# Output of a DFT surrogate for materials that may not exist

crystal & space group & functional & result \\
\hline
K(110)/orthorhombic perovskite-structured YAlO$_{3}$(100) & - & ML-r2SCAN+rVV10 with HSE06 band edges & electron barrier 2.21 eV \\
tetragonal TlNaAgPS$_{4}$ & I$\bar{4}$, no. 82 & ML-HSE06 & predicted band gap 2.70 eV \\